These calculated values have been blurred a little, so none is exact.

Approximate r2SCAN meta-GGA puts the diffusion activation energy for Re migration by the vacancy mechanism in Pt (Fm-3m, fcc, on Pt's site, paired with a vacancy of Pt) at about 3.19 eV.
The diffusion activation energy that approximate r2SCAN meta-GGA assigns to vacancy-mediated vanadium diffusion on the molybdenum sublattice in bcc Mo is about 4.7 eV.
For a system consisting of vacancy-mediated vanadium diffusion on the titanium sublattice in hcp Ti (remark: The search reached its limit of time before it had tried every likely hop, so a lower path is likelier than usual), the approximate r2SCAN meta-GGA diffusion activation energy is about 2.4 eV.
According to approximate r2SCAN meta-GGA, the diffusion activation energy for diffusion of the Pd_Al-v_Al complex in fcc Al equals 1.72 eV.
Based on approximate r2SCAN meta-GGA, the diffusion activation energy for diffusion of the Ni_W-v_W complex in bcc W is estimated at 4.9 eV.
For diffusion of the In_Ag-v_Ag complex in fcc Ag, the diffusion activation energy at the approximate r2SCAN meta-GGA level of theory is 1.21 eV.
